Surrogate-model predictions

[ML-predicted r2SCAN+rVV10] Pnma TiB(101) on P63/mmc NbSe2(0001): work of separation (WoS) = 2.87 J m-2
[ML-predicted r2SCAN+rVV10] cubic YMg(110)/monoclinic Ir₄Si₅(001): work of separation (WoS) = 3.16 J m-2